tetragonal Fe2Rb6O5 (P42/mnm, #136) / ML-r²SCAN+U / CBM effective mass: 0.54 m_0
monoclinic TiHfO6 (Pm, #6) / ML-r²SCAN and r²SCAN+rVV10 / clamped-ion dielectric permittivity ε(∞): 4.19
rhombohedral Fe9CrNbSc(01-18) slab (R-3m, #166) / ML-DFT-PBEsol / work function φ: 4.23 eV
monoclinic CsSi3BP4(100) slab (P21/m, #11), from the bulk band edges / ML-r²SCAN+rVV10 / E_vac − E_VBM: 2.34 eV